Estimates for ideal, clean interfaces

ML-r2SCAN+rVV10 gives Pb(100) (Fm-3m) with a CuAu(001) (P4/mmm) overlayer an interface separation energy of 2.1 J m-2. ML-r2SCAN+rVV10 gives Nb(110) on B-ended MgB2(10−14) (aluminium diboride structure) (remark: this method has passed no lab check, and failed one on pairs that react) a work of interfacial separation per unit area of 3.1 J m-2.